Machine-learning estimates, not calculations

According to ML-estimated r2SCAN+rVV10, the cubic LaZn(110)/face-centered cubic Au(111) interface has an ideal work of separation of 2.72 J m⁻².